Surrogate-model predictions

HfO2, Al(i)^-1, polar orthorhombic by surrogate r2SCAN → migration barrier 1.52 eV